Estimates, from a fitted model

For each compound: ML-estimated thermal conductivity [W/(m K)]; ML-estimated bulk modulus [GPa]; ML-estimated Debye temperature [K]; ML-estimated Young's modulus [GPa]
Er2B5Pd14 34.2 175 281 142
Rb8PbO6 (R-3) 1.02 34.2 198 36.9
TlI3 0.444 10.3 92.1 15.2
Ti1.007Se0.8S1.2 4.09 42.3 275 61
SrCuV (P63/mmc) 4.43 42.8 216 49.5
NaNdO2 3.61 85 401 124
Cs3Bi2Br6Cl3 0.220 13.3 128 18.5
HfS5 5.1 25.0 201 37.1
Cd3H5C4O4F11 1.13 22.3 233 25.0
Sr2Ge0.38Si0.62 0.77 31.3 233 44.3
TlO 1.95 59 164 48.3
Mg2Ge0.78Si0.22 3.91 54 495 105
BOSbSe2 1.69 18.0 175 26.4
Fe2S2.1Se0.9 4.06 45.9 301 69
Mg3In2Ge3O12 4.98 146 524 177
Li8Sn3Si 8.6 31.8 329 56